Note: every value here is a machine-learned estimate of the named method's result; none was calculated or measured. Some random noise has been added.

Checked the estimated HSE06 neutral-state binding energy for the nearest-neighbour configuration of P substituting for Se and the Co interstitial in bulk 2H-WSe2 and got about 2.2 eV.
[estimated HSE06] The pairing energy (isolated neutral defects minus neutral pair, positive if bound) for a single Mo vacancy and the Bi_Mo substitutional defect in adjacent positions in the monolayer MoTe2 lattice is 0.8 eV.
Estimated HSE06 puts the complex binding energy (sum of the two neutral formation energies minus that of the neutral pair) for In0.5Ga0.5As, with In and Ga in alternate (001) planes (the real alloy is mostly random) containing Sc on the Ga sublattice and a single Au atom replacing In as nearest neighbours at -0.02 eV.
For Ni occupying one Mo site directly beside Mo at an interstitial site in MoS2 (P63/mmc), we find the estimated HSE06 neutral-state binding energy to be 4.2 eV.
Applied to the defect in silicon made by adding the S interstitial to a vacancy with one Te on neighbouring lattice sites, estimated HSE06 gives the trapping energy (energy released when the neutral cluster binds one more neutral interstitial) as about 4.66 eV.
The interfacial segregation energy for interstitial Pt in the interfacial region of VRh (relaxed from COD 1523175)/Ge(001) (remark: an idealized interface), according to estimated r2SCAN, is -1.66 eV.
In the estimated HSE06 description of a pair of adjacent defects in bulk 2H-MoS2 comprising a single Zn interstitial and one N atom in an interstitial position (remark: all defects neutral), the binding energy is 2.2 eV.
With estimated r2SCAN, the interfacial dopant segregation energy for substitutional Al on the Ge site sitting between the Ni3Ge film and the Ge(111) surface (remark: an idealized interface) is -1.0 eV.
Q: What is the estimated HSE06 pair stabilization energy (energy saved by combining two neutral defects into a neutral complex) for a defect pair in zinc-blende GaSb with the S_i defect next to an extra H atom between lattice sites? A: about 1.2 eV.
The entry for an overlayer of Tl(0001) on W2C(111) (ζ-Fe2N structure) with Mg at an areal density of 8.8 nm^-2 at the buried interface (remark: this method has passed no lab check, and failed one on pairs that react) records the estimated r2SCAN+rVV10 work of adhesion (energy per area to part the interface into relaxed surfaces, leaving the impurity where the energy is lower) as 1.42 J/m².
Going by estimated r2SCAN, the interfacial segregation energy (energy at the preferred interface site, taking the semiconductor interior as zero) for Be at a site normally held by Si sitting between the Ni3Ge film and the Si(111) surface (remark: an idealized interface) should be -2.23 eV.
The short answer is that the estimated HSE06 complex binding energy (sum of the two neutral formation energies minus that of the neutral pair) for a pair of adjacent defects in bulk 2H-WS2 comprising an interstitial Li atom and H substituting for S is 1.3 eV.
For a system consisting of Bi(0001) in contact with VC(001) (rock salt structure) across an interface containing S at 3.9 atoms per nm² (remark: this method has passed no lab check, and failed one on pairs that react), the estimated r2SCAN+rVV10 interfacial work of separation is 0.31 J/m2.
Estimated pair stabilization energy (energy saved by combining two neutral defects into a neutral complex) for one Ta atom in an interstitial position paired with interstitial Cr at nearest-neighbour distance in SiGe (estimated HSE06): about 0.9 eV.
For the segregation energy (negative when the best interface site is more stable than a site inside the semiconductor) of one Al atom in place of a host Ge atom at the junction of Ca2In (relaxed from COD 7222694) and Ge(110) (remark: an idealized interface), estimated r2SCAN yields -0.65 eV.
When one Se atom in place of a host Si atom in the interfacial region of amorphous B0.9Hf0.1O1.55/Si(001) (remark: an idealized interface; a learned potential made the glass) is treated with estimated r2SCAN, the dopant segregation energy (best interface site relative to the semiconductor interior, negative if the interface is preferred) is -1.16 eV.
The association energy (energy released on pairing, with all species neutral) obtained with estimated HSE06 for Ta at an interstitial site immediately neighbouring Ti on the Mo sublattice in bulk 2H-MoS2 is 1.61 eV.
